amorphous 71Ta₂O₅·20Al₂O₃·9Y₂O₃; ML-r2SCAN with HSE06's shift (remark: a learned potential made the glass; this method failed a lab check); estimated Tauc gap 4.79 eV
amorphous Ge₂Si₁₄Te₇₆S₈; an ML model of a learned potential; mass per unit volume 4.89 g cm⁻³